Estimated by a model fitted to DFT

compound & symmetry & system & theory & remark & result \\
\hline
β-gallium(III) oxide & - & aluminum–molybdenum defect pair (Al$_{Ga}$–Mo$_{Ga}$) & surrogate HSE06 & shallow levels aren't counted & (+/2+) thermodynamic transition level above the valence band edge 2.04 eV \\
ceria (CeO2) & Fm-3m & Mg on Ce's site next to interstitial Mn & ML-estimated HSE06 & shallow levels aren't counted & (3+/4+) thermodynamic transition level above the valence band edge 0.83 eV \\
diamond cubic Si & Fd-3m & Pd on Si's site next to interstitial F & estimated HSE06 & - & binding energy for neutral pair from neutral constituents (positive if bound) 1.34 eV \\
diamond (carbon) & - & oxygen–antimony defect pair (O$_{C}$–Sb$_{C}$) & surrogate HSE06 & - & binding energy for E$_F$ = E$_v$ + E$_g$/2 (positive if bound) 3.14 eV \\
zinc telluride & F$\bar{4}$3m & Vac$_{Te}$-mediated F$_{Te}$ diffusion, zinc-blende, q=+3 & ML-estimated HSE06 & - & migration barrier 1.38 eV \\
4H-SiC & P63mc & F on C's site next to Ta on C's site & surrogate HSE06 & shallow levels aren't counted & (+/2+) thermodynamic transition level above the valence band edge 2.18 eV \\
alpha-aluminum oxide & R$\bar{3}$c & nitrogen–chromium defect pair (N$_{O}$–Cr$_{i}$) & ML-estimated HSE06 & - & binding energy for (N$_{O}$-Cr$_{i}$)$^{+}$ from N$_{O}^{-}$ + Cr$_{i}^{2+}$ (positive if bound) 2.18 eV \\
tetragonal germania & - & iodine–carbon defect pair (I$_{O}$–C$_{i}$) & ML-predicted HSE06 & shallow levels aren't counted & (2+/3+) thermodynamic transition level above the valence band edge 1.78 eV \\
ordered Si$_{0.5}$Ge$_{0.5}$ & F$\bar{4}$3m & interstitial niobium diffusion, ordered zinc-blende, q=+2 & ML-estimated r2SCAN & - & migration barrier 2.06 eV \\
bixbyite indium(III) oxide & Ia$\bar{3}$ & bromine–oxygen defect pair (Br$_{O}$–O$_{i}$) & surrogate HSE06 & shallow levels aren't counted & (-/+) thermodynamic transition level above the valence band edge 1.95 eV \\
α-quartz silica & - & germanium–copper defect pair (Ge$_{Si}$–Cu$_{i}$) & estimated HSE06 & - & binding energy for neutral pair from neutral constituents (positive if bound) 1.27 eV \\
2H-WSe2 & P63/mmc & B on W's site next to Re on W's site & ML-HSE06 & - & binding energy for E$_F$ = E$_v$ + E$_g$/2 (positive if bound) 0.83 eV \\
IGZO & P2/m & magnesium–sodium defect pair (Mg$_{Zn}$–Na$_{In}$), ordered mixed crystal & surrogate HSE06 & shallow levels aren't counted & (0/+) thermodynamic transition level below the conduction band edge 2.86 eV \\
h-boron nitride & P6$_3$/mmc & barium–fluorine defect pair (Ba$_{B}$–F$_{N}$) & ML-estimated HSE06 & shallow levels aren't counted & (0/+) thermodynamic transition level above the valence band edge 3.91 eV \\
A-type lanthana & - & nitrogen–silicon defect pair (N$_{O}$–Si$_{O}$) & ML-HSE06 & - & binding energy for (N$_{O}$-Si$_{O}$)$^{5+}$ from N$_{O}^{-}$ + Si$_{O}^{6+}$ (positive if bound) 2.55 eV \\
yttrium oxyfluoride & R$\bar{3}$m & interstitial bromine diffusion, rhombohedral, q=+1 & ML-r2SCAN & - & migration barrier 1.23 eV \\
diamond-cubic Ge & Fd-3m & Si on Ge's site next to interstitial Ge & surrogate HSE06 & - & binding energy for (Si$_{Ge}$-Ge$_{i}$)$^{0}$ from Si$_{Ge}^{0}$ + Ge$_{i}^{0}$ (positive if bound) 0.41 eV \\
cubic Sc2O3 & Ia-3 & Ga on Sc's site next to interstitial vanadium (V, which isn't a vacancy) & ML-predicted HSE06 & - & binding energy for (Ga$_{Sc}$-vanadium$_{i}$)$^{3+}$ from Ga$_{Sc}^{0}$ + vanadium$_{i}^{3+}$ (positive if bound) 0.64 eV \\
copper(I) oxide & Pn$\bar{3}$m & interstitial sulfur diffusion, cuprite, q=0 & ML-r2SCAN & - & migration barrier 0.5 eV \\
rutile titanium dioxide & - & niobium–chlorine defect pair (Nb$_{Ti}$–Cl$_{i}$) & ML-predicted HSE06 & - & binding energy for neutral pair from neutral constituents (positive if bound) 0.47 eV \\
cubic yttria & - & hafnium at the yttrium position adjacent to interstitial vanadium & ML-predicted HSE06 & shallow levels aren't counted & (+/2+) thermodynamic transition level above the valence band edge 4.19 eV \\
zinc blende gallium phosphide & - & indium–sodium defect pair (In$_{Ga}$–Na$_{Ga}$) & estimated HSE06 & - & binding energy for neutral pair from neutral constituents (positive if bound) 0.1 eV \\
monoclinic ZrO2 & P21/c & Be on Zr's site next to Mg on Zr's site & surrogate HSE06 & - & binding energy for (Be$_{Zr}$-Mg$_{Zr}$)$^{-}$ from Be$_{Zr}^{-}$ + Mg$_{Zr}^{0}$ (positive if bound) 1.37 eV \\
wurtzite gallium nitride & - & tungsten–manganese defect pair (W$_{Ga}$–Mn$_{i}$) & surrogate HSE06 & shallow levels aren't counted & (+/2+) thermodynamic transition level above the valence band edge 1.85 eV \\
zinc blende indium phosphide & F$\bar{4}$3m & iron–phosphorus defect pair (Fe$_{In}$–P$_{In}$) & surrogate HSE06 & - & binding energy for (Fe$_{In}$-P$_{In}$)$^{0}$ from Fe$_{In}^{-}$ + P$_{In}^{+}$ (positive if bound) 0.42 eV \\
o-hafnia & Pca2$_1$ & hydrogen–manganese defect pair (H$_{i}$–Mn$_{i}$) & surrogate HSE06 & - & binding energy for (H$_{i}$-Mn$_{i}$)$^{2+}$ from H$_{i}^{+}$ + Mn$_{i}^{+}$ (positive if bound) 0.03 eV \\
molybdenite (molybdenum disulphide) & P6$_3$/mmc & cobalt–hydrogen defect pair (Co$_{i}$–H$_{i}$) & estimated HSE06 & - & binding energy for (Co$_{i}$-H$_{i}$)$^{2+}$ from Co$_{i}^{+}$ + H$_{i}^{+}$ (positive if bound) -0.25 eV \\
zinc blende gallium arsenide & - & arsenic–beryllium defect pair (As$_{Ga}$–Be$_{Ga}$) & estimated HSE06 & - & binding energy for E$_F$ = E$_v$ + E$_g$/2 (positive if bound) 0.33 eV \\
rhombohedral perovskite LAO & - & carbon–strontium defect pair (C$_{Al}$–Sr$_{La}$) & estimated HSE06 & shallow levels aren't counted & (0/+) thermodynamic transition level above the valence band edge 0.66 eV \\
cubic BAs & F-43m & Al on B's site next to Be on B's site & surrogate HSE06 & - & binding energy for E$_F$ = E$_v$ + E$_g$/2 (positive if bound) -0.03 eV \\
wurtzite aluminum nitride & P6$_3$mc & yttrium–zinc defect pair (Y$_{Al}$–Zn$_{Al}$) & ML-predicted HSE06 & - & binding energy for (Y$_{Al}$-Zn$_{Al}$)$^{0}$ from Y$_{Al}^{0}$ + Zn$_{Al}^{0}$ (positive if bound) 0.16 eV \\
wurtzite zinc oxide & P6$_3$mc & sodium–strontium defect pair (Na$_{Zn}$–Sr$_{Zn}$) & ML-predicted HSE06 & - & binding energy for (Na$_{Zn}$-Sr$_{Zn}$)$^{0}$ from Na$_{Zn}^{-}$ + Sr$_{Zn}^{0}$ + h⁺ (positive if bound) 0.16 eV \\